Estimated by a model fitted to DFT

[ML-HSE06] tetragonal ZrO2 in #137, diffusion of the Re_Zr-V_Zr complex, q = -1: migration barrier = 3.59 eV
[ML-predicted r2SCAN] rhombohedral LaAlO3 in #167, interstitial Sb (Sb_i) diffusion, q = +1: migration barrier = 1.11 eV
[ML-predicted HSE06] zinc-blende GaSb in #216, interstitial F (F_i) diffusion, q = -1: migration barrier = 0.92 eV
[ML-estimated r2SCAN] WC-type TaN in #187, diffusion of the B_Ta-V_Ta complex: migration barrier = 3.31 eV
[surrogate r2SCAN] rutile GeO2 in #136, diffusion of the Cu_Ge-V_Ge complex, q = -6: migration barrier = 2.32 eV
[surrogate r2SCAN] tetragonal SrTiO3 in #140, interstitial F (F_i) diffusion, q = -1: migration barrier = 0.96 eV
[ML-r2SCAN] wurtzite GaN in #186, interstitial Zr (Zr_i) diffusion, q = 0: migration barrier = 1.71 eV
[surrogate HSE06] 3C-SiC in #216, diffusion of the Nb_C-V_C complex, q = +1: migration barrier = 6.31 eV
[ML-estimated r2SCAN] bixbyite In2O3 in #206, diffusion of the Ni_In-V_In complex, q = +4: migration barrier = 2.73 eV
[estimated r2SCAN] bulk 2H-WSe2 in #194, interstitial Ga (Ga_i) diffusion, q = +1: migration barrier = 1.32 eV
[surrogate r2SCAN] AlAs in F-43m, Se migration by the interstitial mechanism, zinc-blende, charge 0: migration barrier = 1.26 eV
[surrogate r2SCAN] garnet Y3Al5O12 in #230, interstitial Zr (Zr_i) diffusion, q = +4: migration barrier = 1.67 eV
[ML-predicted r2SCAN] hexagonal La2O3 in #164, interstitial S (S_i) diffusion, q = 0: migration barrier = 0.86 eV
[surrogate r2SCAN] corundum Al2O3 in #167, interstitial Ta (Ta_i) diffusion, q = +3: migration barrier = 3.5 eV
[estimated r2SCAN] zinc-blende ZnTe in #216, diffusion of the F_Te-V_Te complex, q = -1: migration barrier = 1.98 eV
[ML-r2SCAN] diamond-cubic Ge in #227, interstitial W (W_i) diffusion, q = +2: migration barrier = 1.1 eV
[ML-predicted HSE06] diamond-cubic Si in #227, diffusion of the Fe_Si-V_Si complex, q = +1: migration barrier = 1.39 eV
[surrogate r2SCAN] CoSi2 in Fm-3m, Al migration by the vacancy mechanism, fluorite-type, on Si's site, paired with a vacancy of Si: migration barrier = 1.94 eV
[ML-HSE06] zinc-blende CdTe in #216, interstitial Ge (Ge_i) diffusion, q = 0: migration barrier = 0.61 eV
[surrogate r2SCAN] bcc W in #229, diffusion of the Mn_W-V_W complex: migration barrier = 1.95 eV
[ML-estimated r2SCAN] orthorhombic Si2N2O in #36, interstitial Pt (Pt_i) diffusion, q = +2: migration barrier = 0.93 eV
[ML-predicted r2SCAN] ordered ferroelectric Hf0.5Zr0.5O2 in #7, interstitial Ag (Ag_i) diffusion, q = 0: migration barrier = 1.19 eV
[ML-predicted r2SCAN] bulk 2H-MoS2 in #194, interstitial Ta (Ta_i) diffusion, q = +5: migration barrier = 1.53 eV
[ML-estimated r2SCAN] bcc Ta in #229, diffusion of the Sc_Ta-V_Ta complex: migration barrier = 0.84 eV
[surrogate r2SCAN] ZrSiO4 in I41/amd, Te migration by the vacancy mechanism, zircon-type, on O's site, paired with a vacancy of O, charge +2: migration barrier = 3.25 eV
[ML-r2SCAN] zinc-blende ZnSe in #216, diffusion of the Ge_Zn-V_Zn complex, q = 0: migration barrier = 1.79 eV
[ML-r2SCAN] rhombohedral YOF in #166, interstitial P (P_i) diffusion, q = +1: migration barrier = 1.19 eV
[surrogate r2SCAN] fcc Au in #225, diffusion of the Li_Au-V_Au complex: migration barrier = 0.37 eV
[ML-HSE06] ZnO in P63mc, Br migration by the vacancy mechanism, wurtzite, on O's site, paired with a vacancy of O, charge +3: migration barrier = 1.95 eV
[estimated r2SCAN] fcc Ag in #225, diffusion of the Cu_Ag-V_Ag complex: migration barrier = 0.61 eV
[ML-estimated r2SCAN] HfO2 in Pca21, Te migration by the vacancy mechanism, polar orthorhombic, on O's site, paired with a vacancy of O, charge +1: migration barrier = 2.77 eV
[ML-r2SCAN] bulk 2H-WS2 in #194, interstitial Be (Be_i) diffusion, q = +2: migration barrier = 0.63 eV